Sr3Au2Al7 (space group R-3m, rhombohedral) | ML-r²SCAN | bulk modulus: 66 GPa